Calculated results with some random noise added

* diamond cubic Si in Fd-3m, complex of Bi replacing a Si atom and an O atom at an interstitial site: approximate HSE06 complex binding energy with E_F at the conduction band's bottom -0.05 eV